Surrogate-model predictions

[ML-predicted HSE06] monoclinic Ga2O3, Cl interstitial paired with interstitial Na: binding energy when E_F lies at the host's own trapped hole's level = -0.07 eV
[ML-estimated r²SCAN] 4H-CSi, vanadium interstitial migration, doubly positive: migration barrier = 3.13 eV